{"compound": "PtSn in contact with Ge(100)", "method": "ML-r²SCAN with HSE06 band edges", "remark": "this method failed a lab check", "Schottky barrier to the conduction band [eV]": 0.68}